# Predictions of a model fitted to DFT for possibly hypothetical materials (not simulated directly)

ML-hybrid DFT (HSE06) run on Ca(OH)Br (space group P63mc), Br on Ca's site (remark: further charges may be stable) finished: transition level above valence band (0/-1) = 2.23 eV